Machine-learning estimates, not calculations

At the ML-predicted r2SCAN+rVV10 level, CoAl (110)/WO3 (010) (monoclinic tungsten trioxide type) (remark: this method failed a lab check: a work of adhesion's change between two substrates) shows a W_sep of 1.03 J m⁻². According to ML-predicted r2SCAN+rVV10, cubic ThGe (100) grown on hexagonal YCu5 (0001) has a W_sep of 2.41 J m⁻². According to ML-predicted r2SCAN+rVV10, hexagonal Ti (10-11) grown on rhombohedral ZnTiO3 (0001) (remark: this method failed a lab check: work of separation) has a W_sep of 2.81 J m⁻². At the ML-predicted r2SCAN+rVV10 level, cubic TmTl (100) grown on orthorhombic Ca3Ti2O7 (100) (remark: this method failed a lab check: work of separation) shows a W_sep of 2.22 J m⁻². According to ML-predicted r2SCAN+rVV10, Pm-3m TmMg(100) on P63/mmc Co(10-11) has a W_sep of 3.35 J m⁻². According to ML-predicted r2SCAN+rVV10, cubic LuMg (100) grown on cubic CaS (100) (remark: this method failed a lab check: work of separation) has a W_sep of 0.95 J m⁻². At the ML-predicted r2SCAN+rVV10 level, monoclinic InNbO4 (110) grown on orthorhombic CdP2 (110) shows a W_sep of 0.95 J m⁻². According to ML-predicted r2SCAN+rVV10, hexagonal Cr2AlC (0001) grown on SiO2 (001) [I-42d] (remark: this method failed a lab check: work of separation) has a W_sep of 2.58 J m⁻².